# Machine-learning estimates for known or invented materials

When zinc selenide (001) with an iron tetraboride overlayer is calculated with ML-r2SCAN, the interface energy per unit area is 2.03 J/m2. When trigonal ZrWMoO₈ [#156] is calculated with ML-r2SCAN+rVV10, the predicted VBM–CBM gap is 3.50 eV. When amorphous Si47N27H16C10 at 2.278 g/cm³ is calculated with ML-r2SCAN+rVV10 (remark: a learned potential made the glass), the per-atom formation energy is -0.37 eV per atom. When orthorhombic TiRu₂P₃ (100) [#19] is calculated with ML-r2SCAN+rVV10, the work function is 4.81 eV. We ran ML-r2SCAN on cubic Mn₅In₂Ru₆ [#217] and found that its elastic shear modulus is 74 GPa. We ran ML-r2SCAN on the a-HfSiO₄/crystalline NiRh interface, with 7 O/nm² at the interface (remark: a learned potential made the glass; this method failed a lab check) and found that its effective work function is 6.15 eV. We ran ML-r2SCAN+rVV10 on Pmc21 AlInN2(010) [wurtzite (10-10)] on Pnma Sr2Sn(001) (remark: this method failed a lab check) and found that its work of separation (WoS) is 1.66 J/m2. When MgSiP [C2/m] (at 300 K) is calculated with ML-r2SCAN, the κ_lat without phonon-isotope scattering is 9.1 W m⁻¹ K⁻¹. We ran ML-HSE06+SOC on the Ge₁₋ₓSnₓ (x = 0.125)/Si₁₋ₓGeₓ (x = 0.5) interface on Ge(001) (remark: this method failed a lab check) and found that its E_c(Si₀.₅Ge₀.₅) - E_c(Ge₀.₈₇₅Sn₀.₁₂₅) is -0.27 eV. When interstitial Sr diffusion in hexagonal Sr₃Ag₂S₄ [#186] (ion charge: 1, path: the easiest) is calculated with ML-r2SCAN+rVV10 on a learned potential's paths, the activation barrier for hopping is 0.92 eV. When a cubic Ba₃SnO (110)/B1 thorium monoselenide (100) stack, fit 2 is calculated with ML-r2SCAN+rVV10 (remark: this method failed a lab check), the work of separation (WoS) is 0.49 J/m2. We ran ML-r2SCAN+rVV10 on trigonal SrZn₂MoP₄ [#164] (remark: without LO-TO splitting) and found that its ω_max(Γ) is 402 1/cm. When orthorhombic Gd₂I₂NCl (311) [#60] (from the bulk band edges) is calculated with ML-HSE06, the E_vac − E_VBM is 6.53 eV. When the silver niobate/LaAlₓY₁₋ₓO₃ (x = 0.5) interface on NdGaO₃(001) is calculated with an ML model of a dielectric-dependent hybrid+SOC (remark: this method failed a lab check), the E_v(AgNbO₃) - E_v(LaAl₀.₅Y₀.₅O₃) is 1.06 eV. We ran ML-HSE06 on an Al-for-Zn substitution in hexagonal La₃ZnGaS₇ [#173] (remark: further charges may be stable) and found that its transition level ε(0/+1) measured from the VBM is 2.40 eV. When rhombohedral Mg₁₁SnAs₈ [#160] is calculated with ML-GW (G0W0 from r2SCAN), the predicted VBM–CBM gap is 1.20 eV.